Estimated by a model fitted to DFT

1. film of Ag2ZnSnS4(001) [I-42m] on MoS2(0001) [R3m]: surrogate r2SCAN+rVV10 work of interfacial separation 0.4 J/m2
2. film of PdHg(111) [P4/mmm] on InP(110) [F-43m]: surrogate r2SCAN+rVV10 (remark: this method failed a lab check: work of separation) work of interfacial separation 1.6 J/m2
3. Ni(111)/C40-type TaSi2(11−21): surrogate r2SCAN+rVV10 (remark: this method has passed no lab check, and failed one on pairs that react) work of separation (WoS) 4.5 J/m2
4. film of FeNi3(111) [Pm-3m] on MgPdF6(0001) [R-3]: surrogate r2SCAN+rVV10 (remark: this method failed a lab check: work of separation) work of interfacial separation 2.7 J/m2